Task: estimate the ML-r²SCAN+rVV10 and r²SCAN result for tetragonal ZnGaInTe4 (I-4).
Answer: largest shear d 4.6 pC/N

Q: What does ML-r2SCAN meta-GGA give for L21 TbAg2In?
A: The mean interband ε2 from 800 to 2500 nm is 19.4.

Q: What does ML-r²SCAN+rVV10 give for Cr(110) on a LaB6(111) substrate (remark: this method failed a lab check)?
A: The contact angle is 94 degrees.

Q: What does ML-r2SCAN meta-GGA give for monoclinic Rb3GdZnBi2F14 (C2/m)?
A: The hole mass (along c) is 5.5 m_e.

Task: estimate the ML-r²SCAN+rVV10 result for orthorhombic BaZnF4(110) deposited on tetragonal ZrAl3(001).
Answer: shortest distance across 1.91 Å

Q: What does ML-r2SCAN meta-GGA give for tetragonal Hf11Hg4B16 (I41/amd)?
A: The absorption of a small sphere in water (700 to 1350 nm) is 5.31 μm²/μm³.

Q: What does ML-r²SCAN+rVV10 give for trigonal Ba2ScSnS5 (P-31m)?
A: The bulk over shear modulus is 1.92.

Task: estimate the ML-r²SCAN+rVV10 shifted to the HSE06 gap result for tetragonal Cs5GeAs3 (I4/m).
Answer: efficiency of an ideal solar cell 0.5 μm thick by direct absorption 26.0 %